# Values estimated by a neural network for known or invented materials (not first-principles results)

Crystal	Symmetry	System	Theory	Remark	Result
Na3BP2	P21/c	Si on B's site	ML-r²SCAN with HSE06 band edges	further charges may be stable	(−1/0) acceptor level above the valence band 1.5 eV
MgMnGeO4	Imma	-	ML-HSE06	-	estimated band gap E_g 2.0 eV
monoclinic Ca2Rh2Au3	C2/m	-	ML-r²SCAN	-	formation enthalpy -0.5 eV/atom
cubic CsLiRu(SnS)6	F-43m	-	ML-HSE06	-	estimated band gap E_g 1.6 eV
Ni23CuSn4Ca2TeSe3	P4mm	-	ML-r²SCAN	-	formation enthalpy -0.2 eV/atom
triclinic C7H10TlO10	P-1	-	ML-r²SCAN+rVV10	-	estimated band gap E_g 2.9 eV
orthorhombic Mn3Hf(001)	Cmcm	-	ML-r²SCAN	-	surface energy σ 2.0 J m⁻²
GaSb0.4375As0.5625/In0.125Ga0.875As0.125Sb0.875 heterojunction, strained to GaAs (001)	-	-	ML-HSE06 + spin-orbit coupling	this method failed a lab check	valence band offset (GaAs0.5625Sb0.4375 relative to In0.125Ga0.875As0.125Sb0.875) -0.5 eV